Machine-learning estimates, not calculations

rock-salt tantalum monocarbide (#225), migration of the Re_C–v_C pair; ML-r²SCAN; migration barrier 4.1 eV
corundum aluminium oxide (#167), migration of the Br_O–v_O pair, singly positive; ML-predicted r²SCAN; migration barrier 4.82 eV
β-gallia (#12), gold interstitial migration, singly negative; ML-predicted HSE06; migration barrier 0.81 eV
zinc-blende cadmium(II) telluride (#216), nitrogen interstitial migration, net charge 0; ML-estimated r²SCAN; migration barrier 0.82 eV
bixbyite indium sesquioxide (#206), migration of the N_O–v_O pair, singly negative; surrogate HSE06; migration barrier 2.72 eV
4H-carborundum (#186), arsenic interstitial migration, singly positive; ML-predicted HSE06; migration barrier 2.47 eV
bixbyite scandium(III) oxide (#206), migration of the Mo_Sc–v_Sc pair, net charge 0; ML-HSE06; migration barrier 3.25 eV
fluorite-type nickel disilicide (#225), migration of the Ru_Si–v_Si pair; surrogate r²SCAN; migration barrier 2.04 eV